Estimated by a model fitted to DFT

{"formula": "cubic Laves phase PrPt2 (100)/orthorhombic Sb2Se3 (100) interface", "xc": "surrogate r2SCAN+rVV10", "remark": "this method failed a lab check: work of separation", "work of separation [J/m²]": 1.94}